Output of a DFT surrogate for known or invented materials (not calculations)

Calculations on a substitutional nitrogen impurity at the oxygen site (NO) in TaInO<sub>4</sub> (space group P2/c) (in the growth that favours it most) with ML-r2SCAN with HSE06 band edges (remark: further charges may be stable) yield a formation energy with Fermi level in mid gap of 2.27 eV.
Calculations on the junction between PbTiO<sub>3</sub> and LaAlO<sub>3</sub>, coherently strained to (001)-oriented PbSnO<sub>3</sub> with an ML model of a dielectric-dependent hybrid with spin–orbit coupling (remark: this method failed a lab check) yield a hole barrier from the first layer into the second of 1.00 eV.
With ML-r2SCAN+U+rVV10, we obtain for Y8Be3Zn3Se2O8 (space group F-43m) (remark: without LO-TO splitting) a highest zone-center phonon frequency of 676 cm⁻¹.
With ML-r²SCAN, we obtain for Pm<sub>2</sub>Sr<sub>3</sub>Ge<sub>5</sub> (space group Cmcm) (remark: 4f levels left out) a predicted band gap of 0.00 eV.